Approximate values from a learned model

With an ML model of the study of a defect (r2SCAN+rVV10, against HSE06's band edges), we obtain for Pt on Al's site in CuAlS2 in P-4m2 (remark: further charges may be stable) a ΔEf of the defect at midgap under optimal growth conditions for its formation of 1.37 eV.

With ML-r²SCAN, we obtain for Ba2CaMoO6 in I4/m an isotope-pure κph at room temperature, averaged over directions (BTE, r2SCAN) of 1.42 W/m-K.

Calculations on CaMgZnAs₂ in P4₂/mnm with ML-r²SCAN yield a static dielectric constant κ of 18.4.

Calculations on PtSi₆ in Amm2 with ML-r²SCAN yield an estimated band gap Eg of 0.00 eV.

Calculations on the (010) surface of CuMg2AlS4 in Cm with ML-r²SCAN yield a VBM depth below vacuum of 4.98 eV.

With ML-r²SCAN, we obtain for NbNiAsO₆ in P3̄ an estimated band gap Eg of 2.31 eV.

Calculations on InSn₂Se₄ in Cmmm with ML-r2SCAN+rVV10, from the Fermi surface yield an average unscreened plasma frequency of 3.72 eV.

Calculations on a-Mg₀.₅₄Si₀.₄₆O₁.₃₁₂N₀.₀₉₉ with ML-r²SCAN (remark: a learned potential made the glass) yield a formation energy per atom (ΔEf) of -2.78 eV atom⁻¹.

With ML-r2SCAN with HSE06 band edges, we obtain for a Mo-for-As substitution in SrGa₂As₂ in P2/m (in the growth that favours it most) (remark: further charges may be stable) a midgap formation energy of 2.83 eV.

Calculations on a-Bi₁₅Si₁₅Sb₈Se₄₄Te₁₈ with an ML model of a learned potential yield a density of 4.56 g cm⁻³.

With ML-r2SCAN+rVV10, we obtain for amorphous 39.4Nb₂O₅–48.5SiO₂–12.1Ta₂O₅ (mol%) (remark: a learned potential made the glass) an elastic modulus of 65 GPa.

With ML-r2SCAN+rVV10, we obtain for amorphous 22.7B₂O₃–45.4ZnO–31.9SiO₂ (mol%) (remark: a learned potential made the glass) a formation energy per atom (E_form) of -2.37 eV atom⁻¹.

Calculations on the (100) facet of PtZn₃ in Pm3̄m with an ML model of the study of adsorption in HSE06 (starting from r2SCAN's structures) yield a hybrid-DFT (HSE06) adsorption energy for *N of 1.22 eV.

Calculations on Tm₂Sn₇Se₇S₃ in C2/c with ML-r2SCAN+rVV10 yield a hole effective mass mh* of 0.37 m0.

With ML-r²SCAN, we obtain for SiO₂/HfO₂ (amorphous, oxide dipole layer with Nb/Tm = 75/25) (remark: a learned potential made the glass; this method failed a lab check; the HfO2 is largely crystalline) a ΔVt of -0.108 V.

Calculations on K₂Hf₃S₆(S₂) in C2 with ML-HSE yield a static dielectric constant κ of 11.5.

With ML-r2SCAN+rVV10 with HSE06 band edges, we obtain for a VN(100) contact on Ta₂O₅(100) (remark: this method failed a lab check) an electron barrier height of 0.59 eV.

With ML-r²SCAN, we obtain for Pt₃Sn deposited on Si(110) an interface energy per unit area of -1.28 J m⁻².

Calculations on Ba₃Mg₄Te₃Se₄ in P6₃/mmc with ML-r2SCAN and r2SCAN+rVV10 yield a static dielectric constant κ of 12.3.

Calculations on the (001) facet of ordered Ge₀.₇₅Sn₀.₂₅O₂ in Immm (from the bulk band edges) with ML-HSE yield a VBM depth below vacuum of 8.99 eV.

With ML-r²SCAN, we obtain for NaY₃ErS₃ in P1̄ a K0 of 57 GPa.

With ML-r²SCAN, we obtain for Mo₃Ga₂N₂ in P6̄m2 a plasma frequency of 4.25 eV.

With ML-r²SCAN, we obtain for CuTiO₃ in R3c an estimated band gap Eg of 0.73 eV.

With ML-r²SCAN, we obtain for BaCu(SO4)2 in P-1 (remark: without LO-TO splitting) a highest optical phonon frequency at Γ of 1210 1/cm.